K5Na3Mo4O16(110) surface in P1, no. 1; ML-DFT-r2SCAN; surface energy: 0.32 J m⁻²
BaSr4In(114) surface in P4/mmm, no. 123; ML-DFT-r2SCAN; surface energy: 0.40 J m⁻²
TiP(11-20) surface in P-6m2, no. 187; ML-DFT-r2SCAN; surface energy: 1.81 J m⁻²
ZrNiHg(110) surface in I4mm, no. 107; ML-DFT-r2SCAN; surface energy: 1.26 J m⁻²
Y11Al6Co3Pd2Rh3 in Imm2, (010) surface; ML-DFT-r2SCAN; surface energy: 1.23 J m⁻²
Sc4Ti4WMn6Ir(331) surface in Fm-3m, no. 225; ML-DFT-PBEsol; surface energy: 2.34 J m⁻²
CrUO4 in Pbcn, (001) surface; ML-r²SCAN+U; surface energy: 1.40 J m⁻²
Ni9RuTe2(20-21) surface in P-3m1, no. 164; ML-DFT-r2SCAN; surface energy: 0.99 J m⁻²
Li2GaAlGe2(001) surface in P-4m2, no. 115; ML-DFT-r2SCAN; surface energy: 0.71 J m⁻²
K2Sb2As3PO16(14-50) surface in R-3, no. 148; ML-DFT-r2SCAN; surface energy: 0.82 J m⁻²
KNa2Pb3Be3In3Se12 in P2/m, (10-1) surface; ML-DFT-r2SCAN; surface energy: 0.26 J m⁻²
Al2HfSe5(010) surface in Cmc21, no. 36; ML-r²SCAN+rVV10; surface energy: 0.16 J m⁻²
CsCo3O6 in Cmcm, (101) surface; ML-DFT-r2SCAN; surface energy: 0.74 J m⁻²
LiSe(110) surface in I4/mcm, no. 140; ML-r²SCAN+rVV10; surface energy: 0.35 J m⁻²
Sc5AsP4 in I-4, (110) surface; ML-r²SCAN+rVV10; surface energy: 1.11 J m⁻²
Li3Y3Be2 in P-62m, (11-21) surface; ML-DFT-r2SCAN; surface energy: 0.81 J m⁻²
Ba4Ce3HfO12 in R-3c, (11-26) surface; ML-DFT-r2SCAN; surface energy: 1.01 J m⁻²
Ni6Pt5(021) surface in P1, no. 1; ML-DFT-r2SCAN; surface energy: 1.85 J m⁻²
SrPt in Immm, (001) surface; ML-DFT-r2SCAN; surface energy: 0.55 J m⁻²
AgSnMnGeO4(100) surface in I-4, no. 82; ML-r²SCAN+rVV10; surface energy: 0.56 J m⁻²
Ba24Sr6In6Au19 in P2, (111) surface; ML-DFT-r2SCAN; surface energy: 0.45 J m⁻²
Sr2Cu(PO4)2(20-1) surface in C2/m, no. 12; ML-DFT-r2SCAN; surface energy: 0.59 J m⁻²
Bi3AlMo2O12 in C2/c, (100) surface; ML-DFT-r2SCAN; surface energy: 0.48 J m⁻²
SiS2(10-1) surface in P2/m, no. 10; ML-DFT-r2SCAN; surface energy: 0.06 J m⁻²
ZnNi2Se3(0001) surface in P-3m1, no. 164; ML-DFT-r2SCAN; surface energy: 0.33 J m⁻²
Mn5Si3O12 in I41/a, (001) surface; ML-r²SCAN+U; surface energy: 1.20 J m⁻²
Sr2Rh3Ge(11-24) surface in P63/mmc, no. 194; ML-DFT-r2SCAN; surface energy: 1.08 J m⁻²
ScTiPd(001) surface in P4/nmm, no. 129; ML-DFT-r2SCAN; surface energy: 1.36 J m⁻²
MgCd2Se2Ge in Cmc21, (010) surface; ML-r²SCAN+rVV10; surface energy: 0.50 J m⁻²
CoGe in P21/c, (001) surface; ML-DFT-r2SCAN; surface energy: 1.41 J m⁻²
KCuRh2Se4(0001) surface in R3m, no. 160; ML-DFT-r2SCAN; surface energy: 0.45 J m⁻²
Tb2CdGe2(310) surface in P4/mbm, no. 127; ML-DFT-r2SCAN; surface energy: 1.19 J m⁻²